# Learned estimates of DFT results for possibly hypothetical materials (not simulated directly)

## orthorhombic Ag$_2$MgSiSe$_4$ [Pmn2$_1$, No. 31], (010) slab
ML-r2SCAN+rVV10 results
surface energy: 0.3 J/m²

## orthorhombic YRe$_4$Si$_2$ [Cmmm, No. 65], (010) slab
ML-r2SCAN+rVV10 results
surface energy: 2.0 J/m²

## TbInO3 [I212121], (110) surface
ML-DFT-r2SCAN results
surface energy: 1.2 J/m²

## monoclinic OI [C2/c, No. 15], (20$\bar{3}$) slab
ML-r2SCAN+rVV10 results
surface energy: 0.2 J/m²

## K2Gd2H3I3Br4 [P21], (001) surface
ML-DFT-r2SCAN results
surface energy: 0.1 J/m²

## orthorhombic Ba$_3$La$_9$Pd$_2$N$_{14}$ [Cmmm, No. 65], (110) slab
ML-DFT-r2SCAN results
surface energy: 0.8 J/m²

## monoclinic MgV$_3$O$_8$ [Cm, No. 8], (001) slab
ML-r2SCAN+U results
surface energy: 0.6 J/m²

## rhombohedral Hf$_2$MoCu [R3m, No. 160], (01$\bar{1}$8) slab
ML-DFT-PBEsol results
surface energy: 2.2 J/m²

## FeB3O6 [Ibam], (010) surface
ML-DFT-r2SCAN results
surface energy: 0.4 J/m²

## rhombohedral ordered NaBr$_{0.2}$Cl$_{0.8}$ [R$\bar{3}$m, No. 166], (10$\bar{1}$7) slab
ML-DFT-r2SCAN results
surface energy: 0.3 J/m²

## orthorhombic CaIrIn$_2$ [Immm, No. 71], (001) slab
ML-DFT-r2SCAN results
surface energy: 0.9 J/m²

## NaGeAsO5 [C2/c], (131) surface
ML-r2SCAN+rVV10 results
surface energy: 1.1 J/m²

## rhombohedral Y$_2$GaI$_2$ [R$\bar{3}$m, No. 166], (0001) slab
ML-r2SCAN+rVV10 results
surface energy: 0.1 J/m²

## tetragonal SnClF$_5$ [I4/mcm, No. 140], (101) slab
ML-DFT-r2SCAN results
surface energy: 0.1 J/m²

## Y8P3NS4 [R-3m], (01-12) surface
ML-DFT-r2SCAN results
surface energy: 0.8 J/m²

## Zr3Os5Cu2 [R-3m], (10-17) surface
ML-r2SCAN+rVV10 results
surface energy: 2.7 J/m²

## Ca7InN4 [Pbam], (110) surface
ML-DFT-r2SCAN results
surface energy: 0.8 J/m²

## tetragonal Fe$_6$O [P4$_2$/mnm, No. 136], (100) slab
ML-DFT-r2SCAN results
surface energy: 1.9 J/m²

## Fe3MnGa [R-3m], (0001) surface
ML-DFT-r2SCAN results
surface energy: 1.9 J/m²

## monoclinic Hg$_4$SiO$_4$ [C2/c, No. 15], (221) slab
ML-r2SCAN+rVV10 results
surface energy: 0.5 J/m²

## orthorhombic Ti$_2$LiSb$_3$ [Immm, No. 71], (100) slab
ML-DFT-r2SCAN results
surface energy: 0.6 J/m²

## hexagonal Li$_6$Hf$_4$V$_2$Fe$_3$Ge$_3$ [P6$_3$/mmc, No. 194], (10$\bar{1}$3) slab
ML-DFT-r2SCAN results
surface energy: 1.3 J/m²

## Sc2TiB5 [Cmcm], (001) surface
ML-DFT-r2SCAN results
surface energy: 2.7 J/m²

## Si5N6 [R-3c], (01-11) surface
ML-DFT-r2SCAN results
surface energy: 2.1 J/m²

## monoclinic Ba$_4$Ta$_3$VO$_{12}$ [C2/m, No. 12], (111) slab
ML-DFT-r2SCAN results
surface energy: 1.1 J/m²

## RaMo6O12 [R-3], (10-11) surface
ML-DFT-r2SCAN results
surface energy: 0.9 J/m²

## tetragonal Ca$_4$HoMn$_2$GaAg$_7$ [P4/mmm, No. 123], (101) slab
ML-DFT-r2SCAN results
surface energy: 0.9 J/m²

## hexagonal TaBeB [P6$_3$/mmc, No. 194], (0001) slab
ML-DFT-r2SCAN results
surface energy: 3.7 J/m²

## orthorhombic Al$_5$As$_3$S$_3$ [Pmm2, No. 25], (100) slab
ML-DFT-r2SCAN results
surface energy: 0.8 J/m²

## monoclinic TlHg$_2$Cl$_5$ [P2$_1$/m, No. 11], (201) slab
ML-r2SCAN+rVV10 results
surface energy: 0.2 J/m²

## triclinic Be$_{23}$SnN$_{16}$ [P1, No. 1], (010) slab
ML-DFT-r2SCAN results
surface energy: 1.2 J/m²

## tetragonal Bi$_3$In$_4$ [I4/mmm, No. 139], (110) slab
ML-r2SCAN+rVV10 results
surface energy: 0.5 J/m²